Surrogate-model predictions

Task: estimate the ML-estimated r2SCAN+rVV10 result for η′-Cu<sub>6</sub>Sn<sub>5</sub>(001) on tetragonal Hf<sub>3</sub>Si<sub>2</sub>(100).
Answer: separation work 3.39 J m⁻²

Q: What does ML-estimated r2SCAN+rVV10 give for rhombohedral calcium carbonate (0001) on cubic carbon(111)?
A: The separation work is 1.19 J m⁻².

Q: What does ML-estimated r2SCAN+rVV10 give for P-6m2 NbN(10-10) on P4/mbm V3B2(110)?
A: The separation work is 4.26 J m⁻².

Task: estimate the ML-estimated r2SCAN+rVV10 result for I-42m V3S(110) on P4/mbm Nb3Si2(100).
Answer: separation work 3.56 J m⁻²

Q: What does ML-estimated r2SCAN+rVV10 give for CsCl-type TmTl(110) on tetragonal InGaSb<sub>2</sub>(001) [zincblende (100)] (remark: this method failed a lab check: work of separation)?
A: The separation work is 1.5 J m⁻².

Task: estimate the ML-estimated r2SCAN+rVV10 result for cubic PtAl(110) on hexagonal ZrNi<sub>3</sub>(10-11).
Answer: separation work 3.74 J m⁻²

Q: What does ML-estimated r2SCAN+rVV10 give for fcc platinum(111) on monoclinic Sr<sub>2</sub>Ru<sub>3</sub>O<sub>10</sub>(100)?
A: The separation work is 1.18 J m⁻².

Task: estimate the ML-estimated r2SCAN+rVV10 result for cubic TmAu(100) on PbFCl-type barium hydride bromide (001) (remark: this method failed a lab check: work of separation).
Answer: separation work 0.62 J m⁻²

Task: estimate the ML-estimated r2SCAN+rVV10 result for monoclinic Ir<sub>4</sub>Si<sub>5</sub>(001) on α-Pt<sub>2</sub>Si(101).
Answer: separation work 3.21 J m⁻²

Q: What does ML-estimated r2SCAN+rVV10 give for Pnma Cr3C(001) on P3221 SiO2(01-11) (remark: this method failed a lab check: work of separation)?
A: The separation work is 2.62 J m⁻².

Task: estimate the ML-estimated r2SCAN+rVV10 result for I4/mmm In(101) on Pnma NiSi(111).
Answer: separation work 2.32 J m⁻²

Task: estimate the ML-estimated r2SCAN+rVV10 result for fcc platinum(111) on tetragonal barium orthoplumbate (112) (remark: this method failed a lab check: work of separation).
Answer: separation work 1.48 J m⁻²

Q: What does ML-estimated r2SCAN+rVV10 give for P42/mnm TaO2(101) on Pnma LaFeO3(110) (remark: this method failed a lab check: work of separation)?
A: The separation work is 2.39 J m⁻².

Q: What does ML-estimated r2SCAN+rVV10 give for Fm-3m Al(110) on I-42d MgSiAs2(110) (remark: this method failed a lab check: work of separation)?
A: The separation work is 1.03 J m⁻².

Q: What does ML-estimated r2SCAN+rVV10 give for fcc silver(110) on orthorhombic Sr<sub>2</sub>SnS<sub>4</sub>(010) (remark: this method failed a lab check: work of separation)?
A: The separation work is 0.76 J m⁻².

Task: estimate the ML-estimated r2SCAN+rVV10 result for tetragonal CuAu(110) on monoclinic titanium monoxide (201).
Answer: separation work 2.48 J m⁻²

Task: estimate the ML-estimated r2SCAN+rVV10 result for I41md NbP(001) on Pm-3m VIr3(100).
Answer: separation work 5.17 J m⁻²

Q: What does ML-estimated r2SCAN+rVV10 give for barium(110) on an yttrium tantalate (−111) substrate (remark: this method failed a lab check: a work of adhesion's change between two substrates)?
A: The ideal work of separation (W<sub>sep</sub>) is 0.92 J m⁻².

Q: What does ML-estimated r2SCAN+rVV10 give for rhombohedral SrSn<sub>2</sub>As<sub>2</sub>(0001) on cubic thorium mononitride (111)?
A: The separation work is 1.32 J m⁻².

Q: What does ML-estimated r2SCAN+rVV10 give for cubic calcium oxide (100) on cubic lanthanum nitride (100)?
A: The separation work is 0.54 J m⁻².

Task: estimate the ML-estimated r2SCAN+rVV10 result for orthorhombic cobalt digermanide (111) on orthorhombic indium monosulfide (100) (remark: this method failed a lab check: work of separation).
Answer: separation work 0.7 J m⁻²

Q: What does ML-estimated r2SCAN+rVV10 give for tetragonal FeNi(101) on body-centered tetragonal indium(001)?
A: The separation work is 2.28 J m⁻².

Task: estimate the ML-estimated r2SCAN+rVV10 result for Fm-3m Ni(100) on Pbcn W2C(111).
Answer: separation work 4.63 J m⁻²

Task: estimate the ML-estimated r2SCAN+rVV10 result for tetragonal Ba<sub>4</sub>Sb<sub>2</sub>O(101) on cubic cadmium fluoride (110).
Answer: separation work 1.3 J m⁻²

Q: What does ML-estimated r2SCAN+rVV10 give for orthorhombic Ge<sub>2</sub>ON<sub>2</sub>(110) on hexagonal zinc oxide (10-10)?
A: The separation work is 2.09 J m⁻².

Task: estimate the ML-estimated r2SCAN+rVV10 result for hexagonal palladium monotelluride (10-11) on orthorhombic calcium sulfate (100) (remark: this method failed a lab check: work of separation).
Answer: separation work 0.29 J m⁻²

Task: estimate the ML-estimated r2SCAN+rVV10 result for cubic erbium antimonide (100) on cubic rubidium hydride (100) (remark: this method failed a lab check: work of separation).
Answer: separation work 0.65 J m⁻²

Task: estimate the ML-estimated r2SCAN+rVV10 result for trigonal Sb<sub>2</sub>Te(0001) on bcc molybdenum(110).
Answer: separation work 2.01 J m⁻²

Q: What does ML-estimated r2SCAN+rVV10 give for P-421c Pd4S(100) on P63/mmc V2AlC(0001)?
A: The separation work is 5.19 J m⁻².

Q: What does ML-estimated r2SCAN+rVV10 give for cubic tantalum carbide (100) on tetragonal manganese dioxide (101) (remark: this method failed a lab check: work of separation)?
A: The separation work is 2.28 J m⁻².

Task: estimate the ML-estimated r2SCAN+rVV10 result for titanium disilicide (111) (Fddd) on orthorhombic platinum monogermanide (001).
Answer: separation work 2.24 J m⁻²

Task: estimate the ML-estimated r2SCAN+rVV10 result for AlB2-type ytterbium disilicide (10-11) on tetragonal zinc germanium arsenide (110) (remark: this method failed a lab check: work of separation).
Answer: separation work 1.3 J m⁻²